Neural-network predictions for real and hypothetical materials (not simulated directly).

ML-r2SCAN gives Mg3B2N4 (space group No. 71) an ε_inf of 3.61.

ML-r2SCAN predicts that ZnAl2Se2S2 (space group No. 1) has an ε_inf of 5.18.

ML-r2SCAN gives SrBeSiO(BO3)2 (space group R3) an ε_inf of 2.54.

ML-HSE06 predicts that KHo2TlSe4 (space group No. 63) has an ε_inf of 6.18.